A fitted model's guesses (not calculations)

Ca4TeSe3 (P63/mmc, hexagonal) was studied in ML-DFT-r2SCAN (remark: without LO-TO splitting), where its maximum zone-center phonon frequency (no LO-TO splitting) equals 258 1/cm. ZrCu2W3O12 (C2) was studied in ML-DFT-r2SCAN (remark: without LO-TO splitting), where its maximum zone-center phonon frequency (no LO-TO splitting) equals 926 1/cm.